Compound	Theory	Remark	Rigid work of separation [J/m2]
crystalline Hf$_3$Ta/a-Al$_2$O$_3$	ML-r2SCAN	a learned potential made the glass	4.1
ReTa/a-ZrO$_2$	ML-r2SCAN	a learned potential made the glass	3.6
Ni3Sb on amorphous HfO2	ML-r2SCAN	a learned potential made the glass	0.6
Ti3Si on amorphous ZrO2	ML-r2SCAN	a learned potential made the glass	3.9
InSi3 on amorphous Al2O3 with 4.5 O/nm² between them	ML-r2SCAN	a learned potential made the glass	2.3
PtTa/a-Al$_2$O$_3$, interfacial oxygen 7 nm⁻²	ML-r2SCAN	a learned potential made the glass	2.5
Al$_3$Y/a-Al$_2$O$_3$, interfacial oxygen 4.5 nm⁻²	ML-r2SCAN	a learned potential made the glass	2.5
crystalline Re$_3$HfN$_4$/a-ZrO$_2$	ML-r2SCAN	a learned potential made the glass	1.8
HfIn/a-SiO$_2$	ML-r2SCAN	a learned potential made the glass	0.5
Ti$_3$Zr/a-ZrO$_2$, interfacial oxygen 7 nm⁻²	ML-r2SCAN	a learned potential made the glass	3.5
Mo$_3$Nb/a-HfO$_2$, interfacial oxygen 4.5 nm⁻²	ML-r2SCAN	a learned potential made the glass	3.1
Co$_3$Nb/a-Al$_2$O$_3$	ML-r2SCAN	a learned potential made the glass	2.1
Mg$_3$Be/a-Al$_2$O$_3$, interfacial oxygen 2 nm⁻²	ML-r2SCAN	a learned potential made the glass	2.3
crystalline VC/a-Al$_2$O$_3$	ML-r2SCAN	a learned potential made the glass	0.8
crystalline Ta$_3$HfN$_4$/a-ZrO$_2$	ML-r2SCAN	a learned potential made the glass	1.2
Al$_3$Be/a-HfO$_2$	ML-r2SCAN	a learned potential made the glass	2.3
crystalline Al$_3$Re/a-ZrO$_2$	ML-r2SCAN	a learned potential made the glass	2.5
largely disordered LaW on amorphous HfO2 with 4.5 O/nm² between them	ML-r2SCAN	a learned potential made the glass	3.4
Ga/a-HfSiO$_4$	ML-r2SCAN	a learned potential made the glass	0.4
Ir$_3$Mo/a-ZrO$_2$	ML-r2SCAN	a learned potential made the glass	2.4
Ni$_3$Co/a-HfO$_2$	ML-r2SCAN	a learned potential made the glass	2.0
crystalline V$_3$Hf/a-ZrO$_2$, interfacial oxygen 7 nm⁻²	ML-r2SCAN	a learned potential made the glass	3.2
crystalline Cr$_3$Ir/a-ZrO$_2$, interfacial oxygen 4.5 nm⁻²	ML-r2SCAN	a learned potential made the glass	2.9
Ir$_3$Al/a-Al$_2$O$_3$, interfacial oxygen 7 nm⁻²	ML-r2SCAN	a learned potential made the glass	2.7